Read every value below as a machine-learned estimate of what the stated method would give, not as a calculation or measurement. Some random noise has been added.

In the case of the vacancy-centred TeP2V cluster in diamond-cubic Ge, the total complex binding energy (summed formation energies of the neutral constituents minus that of the neutral cluster) from ML-HSE is 5.3 eV.
The ML-r²SCAN result for the segregation energy (energy change on moving the dopant from inside the semiconductor to its most stable interface site) of the Zn_Si substitutional defect at the interface of Si(100) with an overlayer of Ba (bcc) (remark: an idealized interface) is about -2.1 eV.
Based on ML-r²SCAN, the interface segregation energy (referenced to the dopant inside the semiconductor, negative if the best interface site attracts it) for the a-Al₀.₆Hf₀.₄O₁.₇/SiGe(100) interface with a single Co interstitial (remark: an idealized interface; a learned potential made the glass) is estimated at about -0.7 eV.
In the ML-r²SCAN description of a film of Au(001) on Hf-terminated SrHfO₃(101) with an amount of Mg equivalent to 0.38 ML at the interface (remark: not checked against measurements), the relaxed separation work is about 1.5 J m⁻².
For the Eb (neutral pair from neutral constituents, positive if bound) of interstitial F next to interstitial Ta in alpha-quartz GeO2 (P3121), ML-HSE yields 5.07 eV.
For the pair binding energy (energy cost of separating the pair) for neutral defects for a vacancy on the Al sublattice next to Si substituting for As in AlAs, the ML-HSE value is 0.75 eV.
The ML-r²SCAN number for the segregation energy per dopant atom of substitutional Al in the interfacial region of YSi/SiGe(110) (remark: an idealized interface) is -0.5 eV.
The relaxed separation energy per unit area for the TiN(001)/N-terminated tungsten carbide-type TaN(101̄2) interface after the addition of 2.3 atoms/nm² of S (remark: this method has passed no lab check, and failed one on pairs that react), according to ML-r²SCAN+rVV10, is about 1.11 J m⁻².
